Estimates, from a fitted model

# ML-estimated compression modulus [GPa]; ML-estimated atomic volume [Å³ per atom]; ML-estimated total thermal conductivity [W/(cm K)]; ML-estimated Debye temperature [kelvin]
Mn$_{4}$V$_{2}$Se$_{9}$ | 40.1 21.4 0.0180 214
SrCdS$_{2}$ (#26) | 54 24.7 0.0165 262
Co$_{3}$W$_{3}$S | 275 13.20 0.0302 360
B0.45C0.55N0.67 | 37.0 11.53 0.52 561
Eu$_{2}$Pt$_{2}$O$_{7}$ | 197 12.34 0.067 367
Hg2Sb6 | 42.2 28.8 0.085 144
ZnPbO$_{3}$ | 155 12.30 0.0403 313
NaEu(CoAs)$_{4}$ | 55 16.85 0.092 257
Se5O4F22 | 9.2 15.11 0.0123 170
SrZnAsF | 62 19.33 0.0232 323
BaCaPdO$_{3}$ | 102 15.42 0.0255 393
Fe3Sn7 | 90 19.35 0.069 289
Zr0.8Ti0.2P2O7 | 78 14.43 0.054 524
Ti$_{5}$Si$_{3}$SnC | 144 14.90 0.226 551
Ca0.74Gd1.26CoO4 | 148 12.02 0.0300 431
LuFe$_{2}$S$_{4}$ | 68 20.0 0.0243 276